Estimates, from a fitted model

Columns: ML-estimated modulus of elasticity [gigapascals]; ML-estimated formation enthalpy [eV/atom]; ML-estimated thermal conductivity k [W/(cm K)]; ML-estimated melting temperature T_m [K]; ML-estimated shear modulus [GPa]
KSc2O4 = 147 -3.3 0.047 1947 56
cubic C5HfNbPrRuTa [Fm-3m] = 332 -0.59 0.10 2642 136
FTbTe = 83 -2.8 0.026 1719 33.7
Ti0.885Cr0.0224Ga0.0896O0.0018 = 132 -0.14 0.056 1573 51
niobium vanadium carbide Nb0.4V0.6C = 485 -0.62 0.34 3118 211
orthorhombic lanthanum holmium tantalum oxide La0.68Ho2.32TaO7 [C222_1] = 203 -3.7 0.011 2464 82
lanthanum holmium niobium oxide La0.63Ho2.37NbO7 = 194 -3.6 0.009 2298 77
gallium aluminum nitride Ga5AlN6 = 281 -0.9 0.28 2195 115
Fe3.46Ge0.54N0.86 = 197 -0.11 0.070 1321 74
ScSiIr2As2 = 181 -0.8 0.043 1662 70
dysprosium aluminum phosphide Dy2AlP3 = 119 -1.4 0.027 1919 48.2
Fe0.28Co0.72NiGe = 170 -0.25 0.09 1196 62
Zr0.95Nb0.05C = 405 -1.1 0.30 3637 170
TiSiCO = 265 -1.6 0.20 1932 106
tantalum vanadium carbide Ta0.7V0.3C = 505 -0.68 0.26 3385 215
zirconium rhenium carbide ZrRe0.0364C0.8736 = 366 -1.0 0.23 3252 153
TiC0.9216N0.0384 = 469 -1.0 0.41 3217 197
intermetallic Mg0.07Cu2.93Ni = 153 0.00 1.5 1288 56
Ta4NiB3 = 441 -0.67 0.31 2737 180
Ca3Ce2S7 = 76 -2.3 0.018 1731 29.5
cadmium manganese bismuth sulfide Cd0.1Mn0.9Bi4S7 = 53 -0.44 0.009 1069 22.1
cubic intermetallic Ir0.87Pd0.13 [Fm-3m] = 432 0.02 1.2 2375 175
cubic CHf4Sb4Ti [Fm-3m] = 157 -0.76 0.058 2052 63
LiTi2Co2F10 = 82 -3.1 0.018 1071 31.9